Within ML-r2SCAN+SOC, La2CaO4 in #173 is found to have a k-linear spin-splitting coefficient of the valence band of 0.1098 eV Å.

Within ML-r2SCAN+SOC, CaAsF7 in #157 is found to have a k-linear spin-splitting coefficient of the valence band of 0.0421 eV Å.